These calculated values have been blurred a little, so none is exact.

The pair binding energy (isolated defects minus complex) for Cd_Ga⁻ + V_Ga²⁻ → (Cd_Ga–V_Ga)³⁻ obtained with approximate DFT-HSE06 for a Ga vacancy neighboring Cd at the Ga position in zincblende GaP (remark: Cd_Ga–v_Ga can rearrange into a lower defect; v_Ga can rearrange into a lower defect) is about -0.07 eV.
In the approximate DFT-HSE06 description of a H interstitial neighboring a F vacancy in alpha-CaF2 (remark: the atom fills the vacancy), the pair binding energy (isolated defects minus complex) for neutral pair from neutral constituents is 4.04 eV.
For Cu as an interstitial at the interface of Si0.5Ge0.5 on Si(001) (1.69×10¹⁴ per cm²) (remark: another sort of site lies lower; the alloy is an ordered stand-in), the segregation energy from bulk Si0.5Ge0.5 at the approximate DFT-HSE06 level of theory is about -0.21 eV.
Method: approximate DFT-HSE06; property: Ec − ε(0/−); structure: Zn at the Y position in cubic Y2O3 (Ia-3); value: about 4.32 eV.
In the case of Li at the Ga position neighboring C at the N position in wurtzite GaN (remark: C_N–Li_Ga can rearrange into a lower defect), the pair binding energy (isolated defects minus complex) for C_N⁺ + Li_Ga⁰ → (C_N–Li_Ga)⁺ from approximate DFT-HSE06 is about 3.4 eV.
The table lists the approximate DFT-HSE06 pair binding energy (isolated defects minus complex) for neutral pair from neutral constituents for Mg at the Hf position neighboring C at the O position in m-HfO2 as about 5.52 eV.
Applied to the bismuth oxyiodide/In2Se3-oct vdW heterojunction (remark: this method failed a lab check: barrier for holes), approximate r2SCAN+rVV10 with HSE06 band edges gives the VBO (bottom layer − the top layer) as -0.47 eV.
Checked the approximate DFT-HSE06 metastable Ec − ε(0/−) for Cl on Te's site next to a vacancy of Te in ZnTe (F-43m) (remark: Cl_Te–v_Te(0) can rearrange into a lower defect; the host may rearrange around Cl_Te–v_Te(0); the host may rearrange around Cl_Te–v_Te(-1)) and got about 0.92 eV.
Turning to Ge diffusing interstitially in zincblende ZnTe (neutral) (remark: The lowest form's or the saddle's largest moves, in the smaller cell and then in HSE06, add up to over 0.8 Å, so HSE06's value is less sure), the approximate DFT-HSE06 barrier to long-range migration in three dimensions amounts to about 0.36 eV.
Result for Cmcm NiB(111) on R-3m CuInO2(01-12) (remark: this method failed a lab check: a barrier's change between two metals on one substrate), approximate r2SCAN+rVV10 with HSE06 band edges level, electron injection barrier: about 0.6 eV.
With exchange and correlation described by approximate DFT-HSE06, the pair binding energy (isolated defects minus complex) for neutral pair from neutral constituents for C on O's site next to N on O's site in HfZrO4 (Pc, an ordered alloy) (remark: a level of C_O–N_O may be missing) is 2.74 eV.
The CBO (film − the substrate) for a calcium molybdate (112) (I41/a)/lead selenide (111) (Fm-3m) heterostructure, according to approximate r2SCAN+rVV10 with HSE06 band edges, is -0.1 eV.
The approximate DFT-HSE06 number for the migration energy barrier along the [0 0 1] direction of Ag migration by the interstitial mechanism in Si2N2O (Cmc21, orthorhombic, charge +1) is 0.73 eV.
In approximate DFT-r2SCAN, the highest solute-jump saddle-point energy Esp associated with diffusion of Si-site Sb via Si vacancies in 3C-SiC (+1 charge state, unpaired electrons: 2) is 5.33 eV.
